Estimates, from a fitted model

For each compound: ML-estimated electron affinity [eV]; ML-estimated thermal conductivity [W/mK]
Rb0.02Li0.98F, -2.3 8.6
CsK2P, 0.9 0.74
AlH5I3CN2, 3.0 1.25
AuI3, 4.7 0.71
K2PRb, 1.1 0.92
Sc2Se3, 4.1 2.88
Zn0.5Sn1.5N2, 4.2 13.9
Si0.0095Ge0.9405Se, 4.1 1.66
SnH5CN2O3, 2.8 1.31
Cl3H6NOSn, 2.8 0.68
PbH3C4S2As3 [Pbca], 3.7 1.94
CuGeSe2, 4.5 3.12
Br8Ca3Zn, 2.5 0.81
Cs4FeBr6, 2.3 0.56
Bi2Gd4Te9, 4.4 0.88
NaBr0.75Cl0.25, 0.9 2.21